beryllium(0001) coating on potassium bromide (110) (rock salt type)
functional: ML-r²SCAN+rVV10 with HSE06 band edges
Schottky barrier to the conduction band: 3.59 eV

CuAu(101) coating on hafnium oxide (110) (polar orthorhombic hafnia structure)
functional: ML-r²SCAN+rVV10 with HSE06 band edges
Schottky barrier to the conduction band: 3.05 eV

rhodium(001) coating on boron oxide (011̄1) (trigonal boria type)
functional: ML-r²SCAN+rVV10 with HSE06 band edges
Schottky barrier to the conduction band: 3.62 eV

nickel(111) coating on calcium titanate (001) (orthorhombic perovskite type)
functional: ML-r²SCAN+rVV10 with HSE06 band edges
Schottky barrier to the conduction band: 0.29 eV

bismuth(0001) coating on calcium stannate (001) (orthorhombic perovskite type)
functional: ML-r²SCAN+rVV10 with HSE06 band edges
Schottky barrier to the conduction band: 0.85 eV

aluminum(001) coating on zinc tungstate (010) (wolframite type)
functional: ML-r²SCAN+rVV10 with HSE06 band edges
Schottky barrier to the conduction band: 0.27 eV

vanadium(110) coating on lithium gallate (100) (β-NaFeO2 type)
functional: ML-r²SCAN+rVV10 with HSE06 band edges
Schottky barrier to the conduction band: 0.84 eV

titanium(0001) coating on Sr-ended strontium stannate (010) (orthorhombic perovskite type)
functional: ML-r²SCAN+rVV10 with HSE06 band edges
Schottky barrier to the conduction band: -0.18 eV

magnesium(0001) coating on silica(001) (α-cristobalite structure)
functional: ML-r²SCAN+rVV10 with HSE06 band edges
Schottky barrier to the conduction band: 2.45 eV

CuPd(110) coating on calcium oxide (110) (rock salt type)
functional: ML-r²SCAN+rVV10 with HSE06 band edges
Schottky barrier to the conduction band: 2.59 eV

thallium(0001) coating on lithium phosphate (110) (lithiophosphate type)
functional: ML-r²SCAN+rVV10 with HSE06 band edges
Schottky barrier to the conduction band: 4.40 eV

CuAu(101) coating on boron arsenide (110) (zinc blende type)
functional: ML-r²SCAN+rVV10 with HSE06 band edges
Schottky barrier to the conduction band: 1.52 eV

Ta(110) on MgTiO3(10−14) (ilmenite structure)
functional: ML-r²SCAN+rVV10 with HSE06 band edges
Schottky barrier to the conduction band: 0.83 eV

copper(001) coating on strontium hafnate (001) (orthorhombic perovskite type)
functional: ML-r²SCAN+rVV10 with HSE06 band edges
Schottky barrier to the conduction band: 2.01 eV

bismuth(0001) coating on lanthanum aluminate (112̄0) (rhombohedral perovskite type)
functional: ML-r²SCAN+rVV10 with HSE06 band edges
Schottky barrier to the conduction band: 1.85 eV

palladium(111) coating on hafnium oxide (001) (baddeleyite structure)
functional: ML-r²SCAN+rVV10 with HSE06 band edges
Schottky barrier to the conduction band: 2.29 eV

cobalt aluminide (110) coating on lanthanum oxyorthosilicate (100) (X1 oxyorthosilicate type)
functional: ML-r²SCAN+rVV10 with HSE06 band edges
Schottky barrier to the conduction band: 2.69 eV

indium(101) coating on lanthanum scandate (010) (orthorhombic perovskite type)
functional: ML-r²SCAN+rVV10 with HSE06 band edges
Schottky barrier to the conduction band: 2.49 eV

silver(111) coating on sodium chloride (001) (rock salt type)
functional: ML-r²SCAN+rVV10 with HSE06 band edges
Schottky barrier to the conduction band: 2.92 eV

nickel(111) coating on tantalum pentoxide (111) (B-type pentoxide type)
functional: ML-r²SCAN+rVV10 with HSE06 band edges
Schottky barrier to the conduction band: 1.19 eV

chromium(110) coating on sodium oxide (110) (antifluorite type)
functional: ML-r²SCAN+rVV10 with HSE06 band edges
Schottky barrier to the conduction band: 0.09 eV

W(110) on Li3PO4(010) (lithiophosphate structure)
functional: ML-r²SCAN+rVV10 with HSE06 band edges
Schottky barrier to the conduction band: 3.84 eV

nickel monoaluminide (110) coating on indium oxide (110) (bixbyite structure)
functional: ML-r²SCAN+rVV10 with HSE06 band edges
Schottky barrier to the conduction band: -0.34 eV

molybdenum(110) coating on SnO2-ended barium stannate (001) (cubic perovskite type)
functional: ML-r²SCAN+rVV10 with HSE06 band edges
Schottky barrier to the conduction band: -0.57 eV

cadmium(0001) coating on barium oxide (110) (rock salt type)
functional: ML-r²SCAN+rVV10 with HSE06 band edges
Schottky barrier to the conduction band: 0.68 eV

Ag(111) on Cu2O(111) (cuprite structure)
functional: ML-r²SCAN+rVV10 with HSE06 band edges
Schottky barrier to the conduction band: 0.97 eV

indium(101) coating on lanthanum indate (010) (orthorhombic perovskite type)
functional: ML-r²SCAN+rVV10 with HSE06 band edges
Schottky barrier to the conduction band: 1.53 eV

Pt₃Sn(111) coating on titanium dioxide (101) (rutile structure)
functional: ML-r²SCAN+rVV10 with HSE06 band edges
Schottky barrier to the conduction band: 0.62 eV

platinum(001) coating on lithium metasilicate (100) (lithium metasilicate type)
functional: ML-r²SCAN+rVV10 with HSE06 band edges
Schottky barrier to the conduction band: 3.98 eV

vanadium(110) coating on magnesium tungstate (010) (wolframite type)
functional: ML-r²SCAN+rVV10 with HSE06 band edges
Schottky barrier to the conduction band: 0.55 eV

aluminum(111) coating on potassium chloride (110) (rock salt type)
functional: ML-r²SCAN+rVV10 with HSE06 band edges
Schottky barrier to the conduction band: 2.36 eV

Pt₃Sn(111) coating on magnesium orthosilicate (100) (olivine type)
functional: ML-r²SCAN+rVV10 with HSE06 band edges
Schottky barrier to the conduction band: 3.89 eV